Neural-network predictions for materials that may not exist (not first-principles results):

orthorhombic Ru7Zn5Sn (space group Imm2) / ML-r²SCAN / real dielectric function ε_1(633 nm): -1
cubic Li2NaAsF6 (space group Im-3m) / ML-r2SCAN+SOC / valence-band spin-splitting coefficient α: 0.000 eV Å
monoclinic Np3AlRb4O12 (space group C2/m) / ML-r²SCAN / electron effective mass m_n* (density of states): 7 m₀
monoclinic VCa4PO6 (space group C2) / ML-r2SCAN+U / inverse volume compressibility: 115 GPa
cubic ZnAuCaBa (space group F-43m) / ML-r²SCAN / −Re(ε)/Im(ε) at a wavelength of 633 nm: 0.8
Fm-3m Ag(110) on a P4/nmm LaSF(001) substrate / ML-r2SCAN+rVV10 with HSE06 band edges (remark: this method failed a lab check) / hole barrier height: 2.5 eV
Y4Al3InSn4Pt8 (space group P4/nmm) / ML-r²SCAN / reflectance (λ = 650 nm): 53 %
hexagonal Ga2In3Ba (space group P6/mmm) / ML-r²SCAN / reflectance (λ = 550 nm): 73 %
triclinic BeP4O11 (space group P-1) / ML-r2SCAN shifted to the HSE06 gap / birefringence Δn at long wavelengths: 0.022
NaIn3Sn2Ir6Se6 (space group R3m) / ML-r²SCAN / reflectance (λ = 450 nm): 41 %
tetragonal ZnSr2N2 (space group I4/mmm), Li_Zn defect, growth conditions most conducive to defect formation / ML-r2SCAN with HSE06 band edges (remark: further charges may be stable) / defect formation energy at the valence band maximum (q = 0): 1.6 eV
trigonal Re2RaO8 (space group P-3m1) / ML-HSE06 / predicted band gap with SOC: 5.5 eV
BaCoAlO4 (space group Imma) / ML-r²SCAN / magnetic ordering temperature in the mean-field approximation: 117 K
tetragonal BiPd9V2 (space group P4/mmm) / ML-r²SCAN / largest on-site spin moment (sphere-integrated): 1.9 Bohr magnetons
tetragonal C5H2N2O6Na (space group I-4) / ML-r2SCAN+rVV10 / E(VB) − E(VB−1): 0.03 eV
orthorhombic Ce4O4Br3F (space group Amm2) / ML-r2SCAN+rVV10 shifted to the HSE06 gap / index of refraction for c-polarized light (589 nm): 1.9